Output of a DFT surrogate for real and hypothetical materials (not first-principles results):

Q: What does ML-r2SCAN+U give for Ag₆NiV₂SeO₁₂ [#3] (at 300 K)?
A: The lattice thermal conductivity (c) is 1.22 W/(m K).

Q: What does ML-r2SCAN+rVV10 give for BaOF [C2/m] (at 300 K)?
A: The lattice thermal conductivity (c) is 2.63 W/(m K).

Task: estimate the ML-r2SCAN meta-GGA result for HgCsPO₄ [#63] (at 300 K).
Answer: lattice thermal conductivity (c) 1.48 W/(m K)

Task: estimate the ML-r2SCAN meta-GGA result for Cu₂NaO₂ [#141] (at 300 K).
Answer: lattice thermal conductivity (c) 3.45 W/(m K)

Task: estimate the ML-r2SCAN+rVV10 result for BaTlCrS3 [P21/m] (at 300 K).
Answer: lattice thermal conductivity (c) 0.74 W/(m K)

Q: What does ML-r2SCAN meta-GGA give for WLaBaNaO₆ [#48] (at 300 K)?
A: The lattice thermal conductivity (c) is 1.36 W/(m K).

Task: estimate the ML-r2SCAN meta-GGA result for Li2BeSnS4 [I-4] (at 300 K).
Answer: lattice thermal conductivity (c) 10.6 W/(m K)

Task: estimate the ML-r2SCAN meta-GGA result for VHgNaO₄ [#63] (at 300 K).
Answer: lattice thermal conductivity (c) 2.25 W/(m K)

Q: What does ML-r2SCAN+U give for Cr₂NiGeO₆ [#146] (at 300 K)?
A: The lattice thermal conductivity (c) is 25.4 W/(m K).

Task: estimate the ML-r2SCAN+U result for SrBaCs₂Te₂O₁₂ [#5] (at 300 K).
Answer: lattice thermal conductivity (c) 0.90 W/(m K)

Q: What does ML-r2SCAN meta-GGA give for Bi₂Ru₂NbY [#31] (at 300 K)?
A: The lattice thermal conductivity (c) is 5.6 W/(m K).

Q: What does ML-r2SCAN+rVV10 give for PaCuNaSe₃ [#63] (at 300 K)?
A: The lattice thermal conductivity (c) is 1.49 W/(m K).